Estimates, from a fitted model

# ML-estimated average atomic volume [Å³]; ML-estimated bulk modulus [GPa]; ML-estimated heat of formation [eV per atom]; ML-estimated coefficient of linear thermal expansion [ppm/°C]
GePbS2 is 23.4, 40.8, -0.47, 13.3
RbCoCl2.7Br0.3 is 26.0, 22.3, -1.6, 27.1
HgSe2O2F10 is 15.35, 16.3, -1.5, 26.7
Na3.97Cs0.03SnS4 is 24.3, 24.0, -1.2, 25.9
GdB0.8Ir3O0.2 is 14.88, 231, -0.72, 6.8
ScRu0.9Rh0.1Si is 15.74, 160, -0.9, 10.0
Cs2Sn0.3Ge1.7S5 is 30.8, 15.0, -1.0, 23.2
PbNdClO2 is 19.42, 62, -2.5, 13.6
Sr6Zn23P is 20.0, 55, -0.28, 20.4
K2ZnPSe5 is 28.1, 18.8, -0.8, 26.0
CdLaRbTe3 is 37.6, 18.6, -1.3, 21.7
Zn2AlSmSe5 is 23.8, 49.8, -1.3, 11.6
K3NiNCl4O3 is 21.7, 19.2, -1.4, 33.4
PrHoTe3Au is 29.3, 49.2, -1.3, 13.2
CaAgH6C5B3O is 10.79, 25.2, -0.45, 21.0
Pb2Pr3NdO8 is 16.77, 93, -2.9, 10.9
OsSeO is 13.96, 212, -0.65, 7.1
LiFe0.1Mn0.9PO4 is 10.77, 92, -2.5, 11.5
Au11Ge3 is 17.23, 123, 0.02, 17.5
Nd3SnS2 is 26.4, 71, -1.8, 12.3
Pb6Mn6Dy is 20.6, 56, -0.05, 20.3
V2Er7Te2 is 25.9, 61, -0.59, 12.0
Ag2BaSe2 [P-3m1] is 26.0, 47.0, -1.0, 16.5
Fe2Mg2CaO6 is 10.89, 151, -2.5, 10.1